{"compound": "tetragonal ZnNi21Ag2", "space_group": "P4/mmm, No. 123", "method": "ML-r2SCAN meta-GGA", "rigidity modulus [GPa]": 83}
{"compound": "tetragonal La4NiFe", "space_group": "I422, No. 97", "method": "ML-r2SCAN meta-GGA", "rigidity modulus [GPa]": 9.7}